Output of a DFT surrogate for real and hypothetical materials (not simulated directly)

S26AgBi9 (space group P31m)
functional: ML-r2SCAN+rVV10
cohesive energy of the solid: 3.18 eV/atom

Pt6Mn2Ta (space group P-1, no. 2)
functional: ML-r2SCAN+rVV10
spin polarization P at the Fermi energy: -2 %

AuLaO3 (space group C2/m, no. 12)
functional: ML-r²SCAN
K: 115 GPa

CrGdTeO6 (space group P-31c, no. 163)
functional: ML-r²SCAN
ρ: 6.42 g/cc